These calculated values have been blurred a little, so none is exact

wurtzite aluminum nitride, Zr–vacancy complex (Zr_Al–V_Al); approximate HSE06 (remark: v_Al can rearrange into a lower defect); binding energy (positive if they attract) (Zr_Al(+1) + v_Al(0) → Zr_Al–v_Al(+1)): 0.68 eV